Estimated by a model fitted to DFT

Q: What does ML-r2SCAN+rVV10 give for rhombohedral InSe(0001)/monoclinic ZnSiO3(100)?
A: The W_sep is 0.43 J m⁻².

Q: What does ML-r2SCAN+rVV10 give for Fm-3m TaN(100) on Pm-3m FeRh(110)?
A: The W_sep is 2.51 J m⁻².

Q: What does ML-r2SCAN+rVV10 give for R-3c Ti2O3(0001) on I-42d CuInS2(101) (remark: this method failed a lab check: work of separation)?
A: The W_sep is 1.8 J m⁻².

Task: estimate the ML-r2SCAN+rVV10 result for cubic Cs2TeCl6(111)/cubic BN(110).
Answer: W_sep 0.28 J m⁻²

Task: estimate the ML-r2SCAN+rVV10 result for cubic LaRh2(111)/trigonal SiO2(10-10) (remark: this method failed a lab check: work of separation).
Answer: W_sep 3.03 J m⁻²

Q: What does ML-r2SCAN+rVV10 give for R-3m PtTe(0001) on P63mc BeO(10-10) (remark: this method failed a lab check: work of separation)?
A: The W_sep is 0.32 J m⁻².

Q: What does ML-r2SCAN+rVV10 give for rhombohedral Bi(01-15)/cubic PtIn2(111)?
A: The W_sep is 1.02 J m⁻².

Task: estimate the ML-r2SCAN+rVV10 result for F-43m ScPtSb(110) on P4/nmm BaHCl(001).
Answer: W_sep 0.58 J m⁻²

Task: estimate the ML-r2SCAN+rVV10 result for cubic RuAl(100)/tetragonal Zr3Ge(100).
Answer: W_sep 5.66 J m⁻²

Q: What does ML-r2SCAN+rVV10 give for cubic CoGa(110)/cubic Cs(110)?
A: The W_sep is 0.93 J m⁻².

Task: estimate the ML-r2SCAN+rVV10 result for cubic Au(110)/hexagonal NdGa2(10-11).
Answer: W_sep 2.66 J m⁻²

Q: What does ML-r2SCAN+rVV10 give for hexagonal Mg(10-10)/cubic HfB12(111)?
A: The W_sep is 3.84 J m⁻².

Q: What does ML-r2SCAN+rVV10 give for tetragonal NbBO4(110)/orthorhombic GeS(100)?
A: The W_sep is 0.25 J m⁻².

Q: What does ML-r2SCAN+rVV10 give for tetragonal LuVO4(100)/hexagonal In2Se3(10-10)?
A: The W_sep is 0.43 J m⁻².

Task: estimate the ML-r2SCAN+rVV10 result for cubic TaC(100)/orthorhombic Ti3B4(001).
Answer: W_sep 4.89 J m⁻²

Q: What does ML-r2SCAN+rVV10 give for hexagonal HfB2(10-11)/hexagonal Os(0001)?
A: The W_sep is 4.65 J m⁻².

Task: estimate the ML-r2SCAN+rVV10 result for cubic ScAl3(100)/tetragonal Ta2B(101).
Answer: W_sep 4.05 J m⁻²

Q: What does ML-r2SCAN+rVV10 give for cubic LiGa(100)/cubic LiBr(100) (remark: this method failed a lab check: work of separation)?
A: The W_sep is 0.27 J m⁻².

Q: What does ML-r2SCAN+rVV10 give for orthorhombic FeAs2(101)/orthorhombic SrZrO3(010)?
A: The W_sep is 1.13 J m⁻².

Task: estimate the ML-r2SCAN+rVV10 result for cubic Ni3Si(110)/cubic Sc4C3(110) (remark: this method failed a lab check: work of separation).
Answer: W_sep 3.89 J m⁻²

Q: What does ML-r2SCAN+rVV10 give for F-43m GaN(110) on Pnma Li3PO4(100)?
A: The W_sep is 0.64 J m⁻².

Task: estimate the ML-r2SCAN+rVV10 result for tetragonal Mo2N(001)/cubic Rh(100).
Answer: W_sep 4.24 J m⁻²

Q: What does ML-r2SCAN+rVV10 give for Pa-3 PdSb2(100) on Fm-3m Co2FeAl(100)?
A: The W_sep is 2.74 J m⁻².

Task: estimate the ML-r2SCAN+rVV10 result for hexagonal Ta2AlC(0001)/cubic SrO(100) (remark: this method failed a lab check: work of separation).
Answer: W_sep 1.16 J m⁻²